## Ca5Sb3 on c-BN(001)
ML-r²SCAN results
interface energy E_int: 3.5 J m⁻²

## U3ThSi3PS4 (I-42m), interchange of one S atom and one P atom, charge: 0
ML-r²SCAN results
E_f (close antisite pair): 0.3 eV

## (011)-oriented RuFeMg2Ge2 surface (Ibam)
ML-r²SCAN results
surface formation energy: 1.3 J m⁻²

## BeO(11−20)–Sc(0001) interface
ML-r²SCAN+rVV10 with HSE06 band edges results
E_c − E_F at the interface: 4.2 eV